Task: estimate the ML-r2SCAN result for Ga2GeO4F2 [Pnma] (at 300 K).
Answer: lattice thermal conductivity κ$_l$ in the absence of isotopic disorder 12.5 W m-1 K-1

Task: estimate the ML-r2SCAN+rVV10 result for SrGdCl$_5$ [C2/c, #15] (temperature: 300 K).
Answer: lattice thermal conductivity κ$_l$ in the absence of isotopic disorder 0.99 W m-1 K-1

Q: What does ML-r2SCAN give for Bi$_3$Tl$_5$S$_{12}$ [Ia$\bar{3}$d, #230] (temperature: 300 K)?
A: The lattice thermal conductivity κ$_l$ in the absence of isotopic disorder is 0.43 W m-1 K-1.

Task: estimate the ML-r2SCAN+rVV10 result for NaAg$_7$Cd$_4$Si$_4$S$_{16}$ [P1, #1] (temperature: 300).
Answer: r2SCAN-BTE orientationally averaged lattice thermal conductivity at 300 K in the isotopically pure limit 0.39 W m-1 K-1